Surrogate-model predictions for real and hypothetical materials (not simulated directly)

ML-r²SCAN+rVV10 gives cubic CdS(110)/Mg3NF3(100) an interface dipole of 1.5 eV.
ML-r²SCAN gives CrMo2ZnN (P4/mmm) a highest plasma frequency of 4.9 eV.